Estimates from a network trained on simulations for known or invented materials:

Task: estimate the ML-r2SCAN+rVV10 result for CsNdHgPo3 (P-1).
Answer: electron effective mass m* 0.28 m₀

Q: What does ML-B3LYP give for Ga3AlN4 (Cm)?
A: The estimated electronic band gap is 3.98 eV.

Task: estimate the ML-HSE result for Cs on the Ba site in Ba2CaIn2P4 (C2/m) (remark: further charges may be stable).
Answer: (0/+1) defect level above the top of the valence band 0.07 eV

Task: estimate the ML-r²SCAN result for Lu3Ni4Sb9O24 (P1).
Answer: modulus of elasticity in shear 43.1 GPa

Task: estimate the ML-r²SCAN result for Co3PdB2 (Pma2).
Answer: modulus of elasticity in shear 97 GPa

Q: What does ML-r²SCAN give for Hf11Sc2CrNiTeO32 (P-1)?
A: The ion-clamped dielectric constant (r²SCAN) is 5.16.

Q: What does ML-r²SCAN give for G-phase Ti6Co7Al16?
A: The estimated electronic band gap is 0.00 eV.

Q: What does ML-r²SCAN give for C12H16N2O (P-1)?
A: The ion-clamped dielectric constant (r²SCAN) is 2.77.

Task: estimate the ML-r²SCAN result for K3Zr6Zn8In6 (P2/m).
Answer: estimated electronic band gap 0.00 eV

Task: estimate the ML-r2SCAN+U on a learned potential's paths result for Ni(i) migration in nickel orthotitanate (Pnma) (ion charge: 2, path: the easiest).
Answer: diffusion barrier 1.02 eV

Q: What does ML-r²SCAN give for Sr4As2S (I4/mmm) (remark: without LO-TO splitting)?
A: The maximum zone-center phonon frequency (no LO-TO splitting) is 281 1/cm.

Task: estimate the ML-r²SCAN result for Ba3LaTi4O12 (P63/mmc).
Answer: formation enthalpy -3.43 eV atom⁻¹